# Output of a DFT surrogate for materials that may not exist (not first-principles results)

According to ML-r2SCAN, Pd$_2$BaP$_2$ (#139) has a bulk elastic modulus of 85 GPa.
According to ML-r2SCAN, NbO2F (Im-3) has a bulk elastic modulus of 66 GPa.
According to ML-r2SCAN, La$_2$SO$_6$ (#164) has a bulk elastic modulus of 148 GPa.
At the ML-PBEsol level, Fe7Zn3 (R-3m) shows a bulk elastic modulus of 173 GPa.
According to ML-r2SCAN, SrErPt4 (F-43m) has a bulk elastic modulus of 156 GPa.
At the ML-r2SCAN level, Ti3CrRh2 (P4/mmm) shows a bulk elastic modulus of 180 GPa.
According to ML-r2SCAN, GeZnIn$_6$ (#123) has a bulk elastic modulus of 46.4 GPa.
According to ML-r2SCAN, Zr$_6$N$_{16}$Si$_7$ (#225) has a bulk elastic modulus of 247 GPa.
According to ML-r2SCAN, YRh$_2$Sb (#139) has a bulk elastic modulus of 147 GPa.
At the ML-r2SCAN+U level, CoCu$_3$O$_4$ (#26) shows a bulk elastic modulus of 134 GPa.
According to ML-r2SCAN+rVV10, SrSc$_2$O$_4$ (strontium scandate) (#63) has a bulk elastic modulus of 160 GPa.
At the ML-r2SCAN level, Pd$_2$RhN$_3$ (#123) shows a bulk elastic modulus of 228 GPa.
According to ML-r2SCAN, HfZrAgH3 (P4/nmm) has a bulk elastic modulus of 136 GPa.
At the ML-r2SCAN level, Ni2Pd (Fd-3m) shows a bulk elastic modulus of 200 GPa.
According to ML-r2SCAN+rVV10, InScS$_2$ (#11) has a bulk elastic modulus of 45.1 GPa.
At the ML-r2SCAN+U level, Mn3Pd5 (P2/c) shows a bulk elastic modulus of 149 GPa.